Estimates for ideal, clean interfaces

{"formula": "Pm-3m FeNi3(111)/P42/nmc ZrO2(001) junction", "xc": "estimated r2SCAN+rVV10", "remark": "this method failed a lab check: work of separation", "work of separation [J/m²]": 1.65}
{"formula": "Pmn21 Ag3AsS4(010)/Fmmm Rb2P3(111) junction", "xc": "estimated r2SCAN+rVV10", "work of separation [J/m²]": 0.59}
{"formula": "Pm-3m NbO(100)/Fd-3m Pd13Te3(100) junction", "xc": "estimated r2SCAN+rVV10", "work of separation [J/m²]": 3.33}
{"formula": "Im-3m Fe(110)/Imma BaAg2(112) junction", "xc": "estimated r2SCAN+rVV10", "work of separation [J/m²]": 2.1}
{"formula": "I41/amd YPO4(110)/I41/amd ScPO4(110) junction", "xc": "estimated r2SCAN+rVV10", "work of separation [J/m²]": 1.05}
{"formula": "Cmcm ScGe(001)/Fm-3m CeO2(111) junction", "xc": "estimated r2SCAN+rVV10", "remark": "this method failed a lab check: work of separation", "work of separation [J/m²]": 1.77}
{"formula": "Im-3m Nb(110)/I4mm BaSrTi2O6(100) [perovskite (110)] junction", "xc": "estimated r2SCAN+rVV10", "remark": "this method failed a lab check: work of separation", "work of separation [J/m²]": 2.15}
{"formula": "Ag(111) coating on fluorite-structured CoSi2(110)", "xc": "estimated r2SCAN+rVV10", "remark": "this method has passed no lab check, and failed one on pairs that react", "work of separation [J/m²]": 2.3}
{"formula": "Fd-3m Si(110)/P4/nmm NdSF(001) junction", "xc": "estimated r2SCAN+rVV10", "work of separation [J/m²]": 1.08}
{"formula": "Pm-3m ZrIr3(111)/P63/mmc K3Bi(0001) junction", "xc": "estimated r2SCAN+rVV10", "remark": "this method failed a lab check: work of separation", "work of separation [J/m²]": 1.35}
{"formula": "C2/c Ta2O5(100)/Pmn21 Cu2ZnSiS4(010) junction", "xc": "estimated r2SCAN+rVV10", "work of separation [J/m²]": 0.42}
{"formula": "Fd-3m SrPd2(111)/P-3m1 Hf2N2S(0001) junction", "xc": "estimated r2SCAN+rVV10", "remark": "this method failed a lab check: work of separation", "work of separation [J/m²]": 1.63}
{"formula": "Fm-3m Ag(100)/Pnma PtSi(100) junction", "xc": "estimated r2SCAN+rVV10", "work of separation [J/m²]": 2.33}
{"formula": "R-3c NdAlO3(10-11)/R-3m GaGeTe(0001) junction", "xc": "estimated r2SCAN+rVV10", "work of separation [J/m²]": 0.33}
{"formula": "CoAl(110) coating on orthorhombic perovskite-structured NaTaO3(001)", "xc": "estimated r2SCAN+rVV10", "remark": "this method failed a lab check: a work of adhesion's change between two substrates", "work of separation [J/m²]": 1.03}
{"formula": "P63/mmc InSe(0001) on R-3m RbYS2(0001)", "xc": "estimated r2SCAN+rVV10", "work of separation [J/m²]": 0.23}
{"formula": "P-3m1 SrMg2Bi2(10-11)/Pbam Bi2Al4O9(010) junction", "xc": "estimated r2SCAN+rVV10", "work of separation [J/m²]": 0.7}
{"formula": "I-42m Ag2BaGeS4(001)/P2/c MgWO4(010) junction", "xc": "estimated r2SCAN+rVV10", "work of separation [J/m²]": 0.5}
{"formula": "Pm-3m VRh3(100)/I-42m Cu2WS4(001) junction", "xc": "estimated r2SCAN+rVV10", "remark": "this method failed a lab check: work of separation", "work of separation [J/m²]": 2.22}
{"formula": "P-3m1 BaMg2P2(10-11) on F-43m BN(110)", "xc": "estimated r2SCAN+rVV10", "work of separation [J/m²]": 0.66}
{"formula": "P42/nmc HfO2(100) on I222 Ag2BaSnSe4(001)", "xc": "estimated r2SCAN+rVV10", "work of separation [J/m²]": 0.65}
{"formula": "Fm-3m ThN(100)/I4/mmm NbPd3(112) junction", "xc": "estimated r2SCAN+rVV10", "work of separation [J/m²]": 2.75}
{"formula": "Pmc21 ScAlN2(100) [wurtzite (11-20)]/Cmc21 BaZnF4(110) junction", "xc": "estimated r2SCAN+rVV10", "work of separation [J/m²]": 1.45}
{"formula": "P-3m1 PdTe2(0001)/Cmcm VB(010) junction", "xc": "estimated r2SCAN+rVV10", "work of separation [J/m²]": 2.8}